Approximate values from a learned model

ML-r2SCAN+rVV10 run on amorphous Ni52Si38Sr10 oxide (remark: a learned potential made the glass) finished: mass density ρm = 3.8 g/cm³
ML-r2SCAN run on Ti2Os9Mg in P4/mmm finished: rigidity modulus = 126 GPa